Surrogate-model predictions

Formula, Method, Remark, Work of separation [J/m²]
I-4 Ni3P(100) on Pa-3 ZnSe2(100), estimated r²SCAN+rVV10, this method failed a lab check: work of separation, 1.67
Ce (111) deposited on NbSi₂ (112̄1) (C40 structure), estimated r²SCAN+rVV10, "this method has passed no lab check, and failed one on pairs that react", 3.12
Pnma PtSi (100) deposited on P2₁/c Pb₂O₃ (102̄), estimated r²SCAN+rVV10, this method failed a lab check: work of separation, 2.55
P6/mmm YSi₂ (112̄0) deposited on Cmc2₁ Cs₂S₃ (110), estimated r²SCAN+rVV10, this method failed a lab check: work of separation, 0.51
Cmcm NiB (010) deposited on Fm3̄m CoSi₂ (110), estimated r²SCAN+rVV10, -, 3.3
W (110) deposited on MoO₂ (010) (tugarinovite structure), estimated r²SCAN+rVV10, "this method has passed no lab check, and failed one on pairs that react", 3.26
Pm-3m PrB6(111) on R-3m Bi3Se4(0001), estimated r²SCAN+rVV10, -, 0.52
P6₃/mmc La (0001) deposited on R3̄m RbHoSe₂ (101̄1), estimated r²SCAN+rVV10, this method failed a lab check: work of separation, 1.08
Pm3̄m SrHg (110) deposited on Fm3̄m Pd (110), estimated r²SCAN+rVV10, -, 3.27
Fm3̄m NbN (100) deposited on Fm3̄m Co₂MnGa (100), estimated r²SCAN+rVV10, -, 3.24
R3̄m NaLuS₂ (101̄4) deposited on Pnma NdScO₃ (101), estimated r²SCAN+rVV10, -, 1.39
C2/m NbAs₂ (001) deposited on P6₃/mmc MoSe₂ (0001), estimated r²SCAN+rVV10, this method failed a lab check: work of separation, 0.93
P63/mmc GaS(0001) on F-43m ScPdSb(100), estimated r²SCAN+rVV10, -, 0.52
I4/mcm Pt3Ge(101) on Fdd2 PtF4(010), estimated r²SCAN+rVV10, this method failed a lab check: work of separation, 1.5
P6₃/mmc Lu (101̄1) deposited on C2/m BaBiO₃ (111), estimated r²SCAN+rVV10, this method failed a lab check: work of separation, 5.36
P6/mmm ZrB2(11-20) on P21/m NbSe3(10-1), estimated r²SCAN+rVV10, -, 1.32